Neural-network predictions for possibly hypothetical materials:

Ge₁₀H₁₆Cl₄Se (space group P2₁/m) by ML-r2SCAN+rVV10 → cohesive energy 2.97 eV/atom
BaCaCo₄BiO₉ (space group P2/m) by ML-r2SCAN → cohesive energy 4.92 eV/atom
Cu₃Ni₂GeAsPt₆ (space group Pmn2₁) by ML-r2SCAN → cohesive energy 4.99 eV/atom
strontium vanadium oxide Sr₂V₅O₉ (space group P4/mmm) by ML-r2SCAN → cohesive energy 6.14 eV/atom
Rb₁₈Sn₃C₁₅Cl₂ (space group Cmc2₁) by ML-r2SCAN+rVV10 → cohesive energy 4.04 eV/atom
barium lanthanum oxide Ba₃La₂O₆ (space group P-1) by ML-r2SCAN → cohesive energy 5.97 eV/atom
Ca3BeBi2AsF11 (space group Pm) by ML-r2SCAN → cohesive energy 4.75 eV/atom
ScRhPdPt intermetallic (space group P4mm) by ML-r2SCAN → cohesive energy 5.65 eV/atom
sodium silver fluoride NaAgF₄ (space group C2/c) by ML-r2SCAN → cohesive energy 3.13 eV/atom
hafnium vanadium molybdenum oxide HfV₂MoO₁₀ (space group Pmn2₁) by ML-r2SCAN+rVV10 → cohesive energy 6.34 eV/atom
C₁₂H₂₀S₆ (space group I4₁/a) by ML-r2SCAN+rVV10 → cohesive energy 4.21 eV/atom
Mg₄ZnCuAg₄ intermetallic (space group P2₁2₁2) by ML-r2SCAN → cohesive energy 2.49 eV/atom
HfSiGe6O16 (space group P32) by ML-r2SCAN → cohesive energy 5.46 eV/atom
Al₃Ga₃As₂S₆ (space group P2) by ML-r2SCAN+rVV10 → cohesive energy 4.08 eV/atom
KOsBeH7 (space group C2221) by ML-r2SCAN → cohesive energy 3.16 eV/atom
Ba2Sr2LiSn4Au3 (space group P1) by ML-r2SCAN → cohesive energy 3.47 eV/atom
Hf24Al24Cu7PdAu16 (space group I4/mmm) by ML-r2SCAN → cohesive energy 5.09 eV/atom
copper cobalt selenide CuCoSe₂ (space group P6₃mc) by ML-r2SCAN+rVV10 → cohesive energy 3.87 eV/atom
PbAl (space group P-6m2) by ML-r2SCAN → cohesive energy 2.93 eV/atom
barium samarium zirconium oxide Ba₂SmZrO₆ (space group P2₁/c) by ML-r2SCAN → cohesive energy 6.37 eV/atom
tantalum manganese carbide Ta₂Mn₂C₃ (space group C2/m) by ML-r2SCAN → cohesive energy 6.79 eV/atom
cobalt tin germanide Co₆SnGe (space group P4/mmm) by ML-r2SCAN → cohesive energy 4.37 eV/atom
Cd₅SeTe₄ (space group Cmc2₁) by ML-r2SCAN → cohesive energy 2.29 eV/atom
Cd₂Ga₃P₃Se₂ (space group Imm2) by ML-r2SCAN+rVV10 → cohesive energy 3.30 eV/atom
Be3InO2(OH)Cl2 (space group Pm) by ML-r2SCAN+rVV10 → cohesive energy 4.87 eV/atom
Sr₂Re₅Pd₃ intermetallic (space group P4mm) by ML-r2SCAN → cohesive energy 5.56 eV/atom
RhPt6Zn2 (space group P42/mnm) by ML-r2SCAN → cohesive energy 5.02 eV/atom
PtIn2GeO5 (space group Cmcm) by ML-r2SCAN+rVV10 → cohesive energy 4.85 eV/atom
RuAg₂Ir intermetallic (space group Amm2) by ML-r2SCAN → cohesive energy 4.59 eV/atom
Hf₃B₄N (space group R-3m) by ML-r2SCAN+rVV10 → cohesive energy 7.59 eV/atom
Hf3YNi4 (space group Imm2) by ML-r2SCAN → cohesive energy 5.68 eV/atom
InSbPAuSe5 (space group P-1) by ML-r2SCAN+rVV10 → cohesive energy 3.18 eV/atom